ML estimates (not calculations)

RbNaCu₂Cl₄ (I222) by ML-r²SCAN+rVV10 shifted to the HSE06 gap => index of refraction along c at a wavelength of 589 nm 1.72
Ca₅Ag₄Ru (P4/mmm) by ML-r²SCAN => lowest plasma frequency ωp 4.39 eV
Pm3̄m MgAg(110)/Fddd Sc₂Se₃(001) interface by ML-r²SCAN+rVV10 with HSE06 band edges (remark: this method failed a lab check) => p-SBH 1.10 eV
SrGd2Se4 (I-42d), (110) surface by ML-r²SCAN+rVV10 => estimated surface gap 1.81 eV
PbAsTe₂ (R3̄m) by ML-r²SCAN+rVV10 => real permittivity ε′ at 633 nm -27.2
P6̄2m CaP(101̄0) on top of R3̄m NiZnO₂(0001) by ML-r²SCAN+rVV10 => shortest interatomic distance across the interface 2.23 Å
C₂₀H₂₂MnN₁₂O₄ (P1̄) by ML-r²SCAN+rVV10 shifted to the HSE06 gap => long-wavelength refractive index 1.71
HgZn2SeS2 (Cmc21), (110) surface by ML-r²SCAN+rVV10 => estimated surface gap 1.33 eV